Calculated results with some random noise added

HfO2 (Pca21), Sc_Hf-Sc_Hf complex by approximate HSE06 => binding energy evaluated at mid-gap -0.13 eV